ML estimates for materials that may not exist (not first-principles results).

ML-r2SCAN+rVV10 run on melt-quenched amorphous Si0.51Se0.34Te0.08Ga0.07 (remark: a learned potential made the glass) finished: mass per unit volume = 3.58 g/cm3
ML-r2SCAN meta-GGA run on ClInAlF6 [P3m1], (11-20) surface, from the bulk band edges finished: valence band maximum below the vacuum level = 8.97 eV
ML-r2SCAN+rVV10 run on melt-quenched amorphous silicon zirconium boron oxynitride (Si0.61Zr0.27B0.12O1.073N0.578) (remark: a learned potential made the glass) finished: elastic modulus = 113 GPa
ML-HSE06 hybrid DFT run on HfMo2O8 [P-31c], Mo on Hf's site (remark: further charges may be stable) finished: ε(0/-1) − Ev = 3.60 eV
ML-HSE06 + SOC run on GaSb0.5625As0.4375/Ga0.5625Al0.4375Sb, coherently strained to (001)-oriented InAs (remark: this method failed a lab check) finished: CBO (Al0.4375Ga0.5625Sb relative to GaAs0.4375Sb0.5625) = 0.75 eV
ML-HSE06 hybrid DFT run on NiAl2Se4 (nickel aluminum selenide) [P-3m1], (01-11) surface plane, from the bulk band edges finished: valence band maximum below the vacuum level = 5.73 eV
ML-r2SCAN+U run on GdMn2Sn2MoO10 [Pc] finished: predicted bandgap = 0.99 eV
ML-r2SCAN meta-GGA run on Zr6Cr2FeCu5Ru4 [P4/mmm] finished: predicted bandgap = 0.00 eV
ML-r2SCAN meta-GGA run on Mn-Ta-Rh compound MnTa3Rh4 [Pmma] finished: predicted bandgap = 0.00 eV
ML-r2SCAN+U+rVV10 and HSE06 run on K2NaTiF6 (potassium sodium titanium fluoride) [Immm] finished: ion-clamped dielectric constant = 2.01
ML-r2SCAN+rVV10 with HSE06 band edges run on P63/mmc Tc(0001) on P63/m Si3N4(10-10) (remark: this method failed a lab check) finished: electron barrier height = 3.55 eV
ML-r2SCAN with HSE06 band edges run on pyrite-type platinum pernitride, C_N defect (remark: further charges may be stable) finished: ε(0/-1) − Ev = 0.11 eV
ML-r2SCAN meta-GGA run on Ca3SrSb2O9 [C2/c], for T = 300 K finished: isotope-pure lattice thermal conductivity (LTC) = 2.31 W/(m·K)
ML-r2SCAN+rVV10 run on melt-quenched amorphous Te0.45Sb0.24Ge0.17Se0.14 (remark: a learned potential made the glass) finished: mass per unit volume = 5.54 g/cm3
ML-r2SCAN meta-GGA run on amorphous Si53Hf34Nb7Ga6 oxide (remark: a learned potential made the glass) finished: dielectric constant κ (static) = 8.2
ML-r2SCAN meta-GGA run on Ti2PtP2 (titanium platinum phosphide) [P63/mmc] finished: modulus of rigidity (G) = 54 GPa
ML-G0W0 with spin-orbit coupling run on NaLiBi2Te4 (sodium lithium bismuth telluride) [R-3] finished: predicted bandgap = 1.22 eV
ML-r2SCAN+U run on Ba8HgCu7F32 [P1] finished: bulk modulus B = 55 GPa
ML-DFT (PBEsol) run on Pr3SbTe2 [Immm] finished: bulk modulus B = 62 GPa
ML-DD-RSH-CAM run on ScSbO4 [P21212], O vacancy (remark: further charges may be stable) finished: ε(+1/0) − Ev = 3.54 eV
ML-r2SCAN meta-GGA run on RaZn3(NH2)3BrF4 [P1] finished: r2SCAN high-frequency relative permittivity = 2.55
ML-r2SCAN meta-GGA run on La-Y-Ga-Pt compound LaY2Ga8Pt6 [I4mm] finished: predicted bandgap = 0.00 eV
ML-r2SCAN+rVV10 run on Bi (0001) with an YB6 (110) overlayer, lattice match 2 (remark: this method failed a lab check) finished: work of separation = 0.86 J/m^2
ML-HSE06 + SOC run on GaAs/In0.5625Ga0.4375As0.0625P0.9375, coherently strained to (001)-oriented GaAs0.5625Sb0.4375 (remark: this method failed a lab check) finished: CBO (In0.5625Ga0.4375As0.0625P0.9375 relative to GaAs) = 0.20 eV
ML-r2SCAN+rVV10 run on C9H7NO2(10-2) [P21] finished: γ_surf = 0.14 J/m^2
ML-r2SCAN+rVV10 run on Na3SmY3Tl9Te12 [P-1], Va_Na⁰ defect, under sodium-rich conditions finished: energy of formation = 1.96 eV
ML-r2SCAN with HSE06 band edges run on NaTiSi2O6 [P-1], Mg_Si defect, defect formation energy minimized over growth conditions (remark: further charges may be stable) finished: formation energy with the Fermi level at midgap = 1.28 eV
an ML model of a learned potential run on amorphous Si72Y28 oxide finished: density (d) = 3.02 g/cm3
ML-r2SCAN meta-GGA run on CsTa3O6 (cesium tantalum oxide) [P63/m] finished: modulus of rigidity (G) = 43.3 GPa
ML-r2SCAN+rVV10 run on AuScTe3 (gold scandium telluride) [P21/m] finished: plasma frequency = 1.33 eV
ML-HSE06 hybrid DFT run on tellurium tetrafluoride [Fdd2] finished: predicted bandgap = 6.19 eV
ML-r2SCAN+rVV10 run on P63cm GdInO3(10-10) on Pnma GeS(100) (remark: this method failed a lab check) finished: work of separation = 0.89 J/m^2